# ML estimates for materials that may not exist

Crystal & Space group & Functional & Result \\
\hline
Ru alloyed with Na (T = 600 K) & - & ML-r2SCAN meta-GGA & grain boundary segregation free energy -0.94 eV \\
Sr3GaO2 & Cmcm & ML-HSE06 hybrid DFT & estimated Eg 0.00 eV \\